Surrogate-model predictions for real and hypothetical materials:

With ML-r2SCAN+rVV10, we obtain for francium rubidium scandium fluoride (Fr2RbScF6) (space group #13) a m_e* of 0.46 m_e.

Calculations on magnesium gallium tin hydride (MgGaSnH) (space group #156) with ML-DFT-r2SCAN yield a m_e* of 0.176 m_e.